In place of calculations or measurements, all entries below give a machine-learned model's estimate of what the named method would yield. Some random noise has been added.

Entry for the Al (001)/Al-terminated AlB$_2$ (0001) interface after the addition of F at a dose of 4.3e14 cm^-2 (remark: not checked against measurements): ML-DFT-r2SCAN interfacial work of separation (both surfaces relaxed, impurity retained by the one that binds it more strongly) = 0.5 J m-2.
With the ML-r²SCAN+rVV10 functional, the relaxed work of adhesion for K (110) on Si-terminated La$_2$SiO$_5$ (010) with a sheet density of 2.4e14 N atoms per cm² trapped beneath the film (remark: this method failed a lab check: a work of adhesion's change between two substrates) works out to about 1.0 J m-2.
In the ML-DFT-r2SCAN description of the interface between Sr (111) and W-terminated WC (0001) containing an amount of Cl equivalent to 0.71 ML (remark: not checked against measurements), the interfacial work of separation is 1.8 J m-2.
Applied to CuPd (110) on YVO$_4$ (100) with O at 3/4 monolayer coverage trapped beneath the film (remark: not checked against measurements), ML-DFT-r2SCAN gives the relaxed film-substrate work of separation as about 0.28 J m-2.
Property: relaxed separation work; system: Mg-terminated KMgF$_3$ (001) covered first with a sheet density of 3.8e14 Si atoms per cm² and then with Ni (001) (remark: not checked against measurements); ML-DFT-r2SCAN value: 0.4 J m-2.
